Surrogate-model predictions

| formula | method | remark | work of separation [J/m²] |
|---|---|---|---|
| SrTl(100)/SrAs(10-10) interface | ML-predicted r²SCAN+rVV10 | this method failed a lab check: work of separation | 1.15 |
| lithium fluoride (100)/BiCuS₂(001) interface | ML-predicted r²SCAN+rVV10 | - | 0.21 |
| Zr₅Te₆(10-10)/palladium monosilicide (011) interface | ML-predicted r²SCAN+rVV10 | - | 1.32 |
| cobalt aluminate (110)/germanium(110) interface | ML-predicted r²SCAN+rVV10 | - | 1.43 |
| Pm-3m YZn(110) on Pm-3m FeNi3(111) | ML-predicted r²SCAN+rVV10 | - | 3.57 |
| rhenium(10-11)/TmTl(111) interface | ML-predicted r²SCAN+rVV10 | - | 3.12 |
| yttrium hexaboride (110)/Ta₅B₆(010) interface | ML-predicted r²SCAN+rVV10 | - | 3.89 |
| gold(111) bonded to Sc-terminated scandium diboride (11−21) | ML-predicted r²SCAN+rVV10 | this method has passed no lab check, and failed one on pairs that react | 2.71 |
| Rb₂PtS₂(011)/strontium selenide (100) interface | ML-predicted r²SCAN+rVV10 | - | 0.3 |
| 4H silicon carbide (10-10)/MgBe₂N₂(0001) interface | ML-predicted r²SCAN+rVV10 | - | 2.75 |
| Co₂MnGa(100)/barium orthovanadate (01-12) interface | ML-predicted r²SCAN+rVV10 | this method failed a lab check: work of separation | 1.07 |
| Sc₅Si₃(0001)/iridium(111) interface | ML-predicted r²SCAN+rVV10 | - | 4.62 |
| hafnium(0001) bonded to zirconium silicate (101) | ML-predicted r²SCAN+rVV10 | this method failed a lab check: a work of adhesion's change between two substrates | 1.99 |
| iridium triantimonide (110)/strontium selenide (100) interface | ML-predicted r²SCAN+rVV10 | - | 0.74 |
| Ru₇B₃(10-10)/tungsten mononitride (0001) interface | ML-predicted r²SCAN+rVV10 | - | 6.26 |
| titanium carbide (100)/titanium dioxide (100) [P4₂/mnm] interface | ML-predicted r²SCAN+rVV10 | this method failed a lab check: work of separation | 1.02 |